Crystal  Space group  System  Functional  Remark  Result
Na₃Nb₃MoO₁₂  R3̄  (0001) surface, from the bulk band edges  ML-r²SCAN  -  ionisation energy 6.9 eV
K3CaHP2O8  C2/m  interstitial O, in the growth that favours it most  ML-r2SCAN with HSE06 band edges  further charges may be stable  formation energy for EF in the middle of the band gap 2.4 eV
P4/mmm PdHg(101) on P2/c MgWO4(110)  -  -  ML-r2SCAN+rVV10  this method failed a lab check  work of interfacial separation 0.5 J/m²
Ta₄PtC₂  Cmcm  (001) surface  ML-RPBE  -  Ead of Cl using RPBE -2.3 eV
HfSiO4  I41md  (211) surface  ML-r²SCAN  -  surface energy γ 0.9 J/m²
KBiTi₂O₆  R3  -  ML-r²SCAN  -  hole effective mass 4 m0
niobium monoarsenide (NbAs)  Pmmn  -  ML-r²SCAN  -  modulus of rigidity (G) 92 GPa
Li4ZnGe2F14  P-1  -  ML-r²SCAN  -  bulk modulus 45 GPa
NiVSe4  Cm  -  ML-r2SCAN+rVV10  -  plasma frequency 1.9 eV
Bi(0001)/InGaO₃(0001) stack  -  -  ML-r2SCAN+rVV10  this method failed a lab check  work of interfacial separation 0.4 J/m²
CaSi₄O₉  P321  -  ML-r²SCAN  -  bulk modulus 123 GPa
AlAs/Ga₀.₈₁₂₅In₀.₁₈₇₅As heterojunction, (001) orientation, at the in-plane lattice constant of Al₀.₉₃₇₅Ga₀.₀₆₂₅As  -  -  ML-HSE06 + SOC  this method failed a lab check  band offset CBM(In₀.₁₈₇₅Ga₀.₈₁₂₅As) − CBM(AlAs) -0.3 eV
NaLiZnS₂  P2/m  -  ML-r2SCAN+rVV10  -  bulk modulus 45 GPa
SrLiAg3Ge2O8  P21/c  neutral O vacancy, O-rich  ML-HSE  -  formation energy 1.3 eV
Cs4SrCl6  R-3c  (12-32) surface  ML-r2SCAN+rVV10  -  surface energy γ 0.3 J/m²
K₈Zn₁₁GeS₁₆  C2  sulfur self-interstitial (Sᵢ), at the chemical potential limit most favorable to the defect  ML-r2SCAN with HSE06 band edges  further charges may be stable  formation energy for EF in the middle of the band gap 0.9 eV